Surrogate-model predictions for real and hypothetical materials (not calculations)

We ran ML-r²SCAN on NdPIrRu9Rh3 (I41md) (remark: 4f moments left out) and found that its slope of ln(magnetic moment) vs. ln(volume) is 7.3.
We ran ML-r²SCAN on MnBa2Ge2 (C2/m) and found that its slope of ln(magnetic moment) vs. ln(volume) is 0.2.
When Cu2LiO4 (I41/a) is calculated with ML-r²SCAN, the slope of ln(magnetic moment) vs. ln(volume) is 0.1.
We ran ML-r²SCAN on CrYOSe2 (C2/m) and found that its slope of ln(magnetic moment) vs. ln(volume) is 0.4.
When Mg2FeSnZn6 (Cm) is calculated with ML-r²SCAN+U, the slope of ln(magnetic moment) vs. ln(volume) is 1.0.
When Li4Zr2Si15Ni9 (Pbcn) is calculated with ML-r²SCAN, the slope of ln(magnetic moment) vs. ln(volume) is 2.6.
When Ni2CaSi (I4_1/amd) is calculated with ML-r²SCAN, the slope of ln(magnetic moment) vs. ln(volume) is 2.6.
We ran ML-r²SCAN+U on V2ZnCoB2O12 (P31) and found that its slope of ln(magnetic moment) vs. ln(volume) is 0.3.